Within ML-DFT (r2SCAN), CaRhGe [No. 198] is found to have a transverse sound speed of 1.61 km/s.